# ML estimates for known or invented materials

ML-DFT-r2SCAN run on Hf [P63/mmc, #194], dilute limit of Y doping finished: heat of solution from its element = 0.64 eV
ML-r2SCAN+rVV10 run on Sb [R-3m, #166], dilute limit of Ga doping finished: heat of solution from its element = 0.24 eV